Estimated by a model fitted to DFT

ML-HSE06 run on 4H-SiC, F occupying one C site with one O atom in place of a host Si atom as its nearest neighbour finished: binding energy (positive if they attract) (F_C(+1) + O_Si(0) → F_C–O_Si(+1)) = 3.15 eV
ML-estimated HSE06 run on Si (space group Fd-3m), interstitial Sn in charge state +1, diamond-cubic finished: migration enthalpy = 1.13 eV
ML-estimated HSE06 run on bixbyite In2O3 (space group Ia-3), Mo on In's site next to Ti on In's site finished: binding energy (positive if they attract) (Mo_In(+1) + Ti_In(+1) → Mo_In–Ti_In(+2)) = -0.29 eV
estimated r2SCAN run on Ga2O3 (space group C2/m), palladium migration by the interstitial mechanism, β-phase, charge +2 finished: activation energy for migration = 0.92 eV
estimated HSE06 run on 2H-MoS2, extra, interstitial Fe atom next to a S_i interstitial finished: pair binding energy for a Fermi level at mid-gap = 0.74 eV
ML-HSE06 run on BN (space group F-43m), C_N-I_N complex finished: fixed-charge binding energy (q = +1) = 1.54 eV
ML-predicted HSE06 run on HfZrO4 (space group Pc), As on O's site next to C on Zr's site, an ordered alloy finished: binding energy (positive if they attract) (As_O(+7) + C_Zr(0) → As_O–C_Zr(+7)) = 3.64 eV
ML-predicted HSE06 run on zinc-blende ZnS, single La atom replacing Zn paired with one Ga atom in place of a host Zn atom at nearest-neighbour distance (remark: shallow levels aren't counted) finished: +2/0 ionization level above the VBM = 2.65 eV
ML-predicted HSE06 run on HfO2 (space group Pca21), nearest-neighbor pair of a manganese atom at an interstitial site and niobium replacing a hafnium atom (remark: shallow levels aren't counted) finished: thermodynamic charge transition level (+3/+2) from the valence band = 2.49 eV
surrogate HSE06 run on GaAs, P(Ga) diffusing via V(Ga) [-1], zinc-blende finished: migration barrier = 2.78 eV
ML-estimated HSE06 run on monoclinic ZrO2 (space group P21/c), Be_Zr-Cl_i complex finished: energy lowering upon pairing, Be_Zr(-2) + Cl_i(0) → Be_Zr–Cl_i(-2) = 1.21 eV
estimated HSE06 run on α-quartz SiO2, P_O-S_O pair finished: fixed-charge binding energy (q = 0) = 0.56 eV